Surrogate-model predictions

4H-silicon carbide, Ba on the Si site next to vanadium on the Si site | ML-estimated HSE06 (remark: shallow levels aren't counted) | transition level below conduction band (-1/-2) 0.9 eV
monoclinic hafnia, K on the Hf site next to Mn on the Hf site | ML-estimated HSE06 (remark: shallow levels aren't counted) | transition level below conduction band (-4/-5) 1.82 eV
diamond cubic silicon (Fd$\bar{3}$m, no. 227), substitutional Au next to substitutional vanadium | surrogate HSE06 (remark: shallow levels aren't counted) | transition level above valence band (0/-1) 0.74 eV